* monolayer BiOI on Ti3C2Cl2: ML-r2SCAN+rVV10 with HSE06 band edges (remark: this method failed a lab check) n-type Schottky barrier -0.11 eV
* GaAs0.875P0.125/In0.625Al0.375As0.9375P0.0625 on AlAs0.5625Sb0.4375(001): ML-HSE06 with spin–orbit coupling (remark: this method failed a lab check) valence-band edge of the first layer above that of the second layer 0.34 eV
* Te-Ga-Ge glass (19 at.% Ga and 13 at.% Ge, balance Te): ML-HSE06 (remark: a learned potential made the glass) estimated band gap (tail states excluded) 1.34 eV
* GaGe3 glass: ML-r2SCAN+rVV10 (remark: a learned potential made the glass) ρ 5.39 g/cm³